Predictions of a model fitted to DFT (not simulated directly).

| Crystal | Space group | System | Method | Remark | Result |
|---|---|---|---|---|---|
| AgIn5Hf2(LaO3)8 | P-1 | (011) surface | ML-DFT (r2SCAN) | - | surface energy γ 1.14 J/m^2 |
| melt-quenched amorphous Ge16Sb17Te67 | - | - | ML-DFT (r2SCAN) | a learned potential made the glass | static k value 37.2 |
| Nb4TaSe4 | C2/m | - | ML-DFT (r2SCAN) | - | bulk modulus K 102 GPa |
| K2CaEuSb2 | P-4m2 | lithium dopant on a calcium site | ML-r2SCAN+rVV10 with HSE06 band edges | further charges may be stable | transition level ε(-1/0) measured from the VBM 0.78 eV |
| MnNi5Se(111) surface | P4/mmm | - | ML-DFT (r2SCAN) | - | workfunction 4.63 eV |
| MgAl2Se4 spinel | - | neutral selenium vacancy, under selenium-rich conditions | ML-DFT (r2SCAN) | - | energy of formation 3.77 eV |
| melt-quenched amorphous 75.5In2O3–18.2WO3–6.4La2O3 (mol%) | - | - | ML-r2SCAN+rVV10 | a learned potential made the glass | density 6.92 g/cm3 |
| In0.75Ga0.25P/In0.75Ga0.25As0.4375P0.5625 on GaAs(001) | - | - | ML-HSE06 + spin-orbit coupling | this method failed a lab check | Ev(In0.75Ga0.25P) - Ev(In0.75Ga0.25As0.4375P0.5625) -0.31 eV |